# A fitted model's guesses for known or invented materials

We ran ML-r2SCAN+rVV10 on CaIn$_4$Te$_7$ (Pmn2$_1$, No. 31) and found that its hole effective mass is 1.06 mₑ.
We ran ML-r2SCAN+rVV10 on YSiS3 (R-3) and found that its hole effective mass is 1.77 mₑ.
When Ce$_2$O$_2$S (P$\bar{3}$m1, No. 164) is calculated with ML-r²SCAN, the hole effective mass is 23.1 mₑ.
When GaPO$_4$ (P2$_1$/c, No. 14) is calculated with ML-r2SCAN+U, the hole effective mass is 3.6 mₑ.
When C$_{11}$H$_{14}$BrNO$_3$S (P$\bar{1}$, No. 2) is calculated with ML-r2SCAN+rVV10, the hole effective mass is 9.9 mₑ.
When Li$_2$CuPS$_4$ (C2/m, No. 12) is calculated with ML-r2SCAN+rVV10, the hole effective mass is 1.40 mₑ.
When ThO$_2$ (P4$_2$/mnm, No. 136) is calculated with ML-r2SCAN+rVV10, the hole effective mass is 1.45 mₑ.
When Rb$_3$InP$_2$ (P2, No. 3) is calculated with ML-r2SCAN+rVV10, the hole effective mass is 2.41 mₑ.
We ran ML-r²SCAN on Pb$_3$In$_2$S$_6$ (C2/m, No. 12) and found that its hole effective mass is 0.46 mₑ.
We ran ML-r²SCAN on Rb$_2$Ga$_3$Bi$_3$O$_{10}$ (R3, No. 146) and found that its hole effective mass is 9.3 mₑ.
When AlTiO3F (P42/m) is calculated with ML-r²SCAN, the hole effective mass is 2.19 mₑ.
When SrCa$_2$V$_6$F$_{36}$ (Pca2$_1$, No. 29) is calculated with ML-r2SCAN+rVV10, the hole effective mass is 35 mₑ.
When Ho$_2$SiO$_4$Te (Pbcm, No. 57) is calculated with ML-r²SCAN, the hole effective mass is 0.74 mₑ.
When NaAg$_2$Br$_3$ (Cc, No. 9) is calculated with ML-r2SCAN+rVV10, the hole effective mass is 2.19 mₑ.
We ran ML-r2SCAN+rVV10 on Tl2Mo2TeO9 (C2/c) and found that its hole effective mass is 2.99 mₑ.
We ran ML-r2SCAN+rVV10 on YC$_3$N$_5$ (P2$_1$/c, No. 14) and found that its hole effective mass is 1.94 mₑ.